Output of a DFT surrogate for materials that may not exist (not simulated directly)

Calculations on SmNi2Zn3 (P4/mmm) with ML-r²SCAN yield a Debye temperature (Θ<sub>D</sub>) of 292 K.
Calculations on InSr<sub>2</sub>AgSe<sub>4</sub> (I-42m) with ML-r2SCAN+rVV10 yield a Debye temperature (Θ<sub>D</sub>) of 192 K.